{"formula": "trigonal Ag6Al5Ti", "sg": "P321, no. 150", "xc": "ML-DFT-HSE06", "predicted band gap [eV]": 0.00}
{"formula": "orthorhombic LuBi7O12", "sg": "I212121, no. 24", "xc": "ML-DFT-r2SCAN", "electron effective mass [m_e]": 0.86}
{"formula": "tetragonal Al4PtCu3", "sg": "P4/mmm, no. 123", "xc": "ML-DFT-r2SCAN", "shear modulus [GPa]": 51}
{"formula": "triclinic SnCu2RaTeS3", "sg": "P1, no. 1", "xc": "ML-r2SCAN+rVV10", "electron effective mass [m_e]": 0.35}
{"formula": "TiYOx glass (Ti:Y = 60:40)", "xc": "ML-r2SCAN+rVV10", "remark": "a learned potential made the glass", "Young's modulus [GPa]": 121}
{"formula": "monoclinic MoLaO4Br", "sg": "Pc, no. 7", "xc": "ML-DFT-r2SCAN", "formation energy [eV/atom]": -2.68}
{"formula": "trigonal RuAcSbO6", "sg": "P312, no. 149", "xc": "ML-r2SCAN+U", "electron effective mass [m_e]": 8.7}
{"formula": "triclinic SnU3Rb6Cl12O7", "sg": "P-1, no. 2", "xc": "ML-r2SCAN+rVV10", "formation energy [eV/atom]": -2.45}
{"formula": "cubic ZrB53", "sg": "F-43m, no. 216", "xc": "ML-DFT-HSE06", "predicted band gap [eV]": 0.00}
{"formula": "trigonal Sc2H2S", "sg": "P-3m1, no. 164", "xc": "ML-DFT-r2SCAN", "resistivity at 300 K [μΩ cm]": 19.3}
{"formula": "orthorhombic germanium monosulfide (100)/orthorhombic Sr3Sn2O7 (100) heterojunction", "xc": "ML-r2SCAN+rVV10 with HSE06 band edges", "valence offset (film less substrate) [eV]": 2.53}
{"formula": "orthorhombic Sr2TiO4 (strontium orthotitanate)", "sg": "Pnma, no. 62", "xc": "ML-GW (G0W0 from r2SCAN)", "predicted band gap [eV]": 6.57}
{"formula": "rhombohedral barium hexafluorostannate (11-20)/hexagonal tungsten diselenide (0001) heterojunction", "xc": "ML-r2SCAN+rVV10 with HSE06 band edges", "valence offset (film less substrate) [eV]": -5.90}
{"formula": "rhombohedral TlInS2 (thallium indium disulfide)", "sg": "R-3m, no. 166", "case": "evaluated at temperature T = 300 K", "xc": "ML-DFT-r2SCAN", "isotopically pure lattice thermal conductivity [W/(m K)]": 1.31}
{"formula": "orthorhombic CrS2O5F", "sg": "C2221, no. 20", "case": "evaluated at temperature T = 300 K", "xc": "ML-DFT-r2SCAN", "isotopically pure lattice thermal conductivity [W/(m K)]": 2.55}
{"formula": "monoclinic SnWSi2O7", "sg": "C2, no. 5", "xc": "ML-DFT-r2SCAN", "static dielectric constant": 21.1}
{"formula": "trigonal WSm2O6", "sg": "P321, no. 150", "xc": "ML-r2SCAN+U", "remark": "4f levels left out", "predicted band gap [eV]": 3.78}
{"formula": "triclinic Na2LiP3O9·4H2O", "sg": "P-1, no. 2", "xc": "ML-DFT-r2SCAN", "predicted band gap [eV]": 6.01}
{"formula": "Nd3Y4Pt3", "sg": "P63mc", "xc": "ML-DFT-r2SCAN", "bulk modulus [GPa]": 62}
{"formula": "Pt5Ga3 on β-Ga2O3(100)", "xc": "ML-r2SCAN with HSE06 band edges", "remark": "this method failed a lab check", "electron barrier [eV]": 0.61}
{"formula": "Rb3HfF7", "sg": "Cm", "case": "Rb vacancy", "xc": "ML-r2SCAN with HSE06 band edges", "remark": "further charges may be stable", "transition level above valence band (0/-1) [eV]": 2.41}
{"formula": "hexagonal Mg8Ge8P4CS12", "sg": "P-6m2, no. 187", "xc": "ML-r2SCANh", "predicted band gap [eV]": 1.43}
{"formula": "orthorhombic TlAgTe (100)/cubic germanium (100) heterojunction", "xc": "ML-r2SCAN+rVV10 with HSE06 band edges", "valence offset (film less substrate) [eV]": -0.59}
{"formula": "tetragonal InRbBrH", "sg": "P4mm, no. 99", "xc": "ML-r2SCAN+rVV10", "electron effective mass [m_e]": 0.30}
{"formula": "TiSiGeLaOx glass (Ti:Si:Ge:La = 69:15:11:5)", "xc": "ML-DFT-r2SCAN", "remark": "a learned potential made the glass", "static dielectric constant": 19.3}
{"formula": "monolayer bismuth oxyiodide on a ruthenium aluminide (110) electrode", "xc": "ML-r2SCAN+rVV10 with HSE06 band edges", "remark": "this method failed a lab check", "electron barrier [eV]": -0.47}
{"formula": "rhombohedral Ca2Rb2Ge2O9", "sg": "R3m, no. 160", "xc": "ML-DFT-r2SCAN", "hole mass [m_e]": 8.9}
{"formula": "trigonal TaTiAlO6", "sg": "P321, no. 150", "xc": "ML-DFT-HSE06", "electronic permittivity": 4.74}
{"formula": "hexagonal Pd2Ge (10-10) covered by tetragonal trinickel phosphide (101), lattice match 2", "xc": "ML-r2SCAN+rVV10", "remark": "this method failed a lab check", "work of separation [J/m²]": 3.14}
{"formula": "amorphous Ge18Sb14Si12Te49Se7", "xc": "ML-r2SCAN+D3", "remark": "a learned potential made the glass", "formation energy [eV/atom]": 0.00}
{"formula": "tetragonal Ag2BAlS4", "sg": "I-4, no. 82", "case": "Ag on the B site", "xc": "ML-DFT-HSE06", "remark": "further charges may be stable", "transition level above valence band (0/-1) [eV]": 0.77}
{"formula": "InAs0.1875P0.8125/InAs on InAs(001)", "xc": "ML-HSE06 + SOC", "remark": "this method failed a lab check", "electron barrier from the first layer into the second [eV]": -0.38}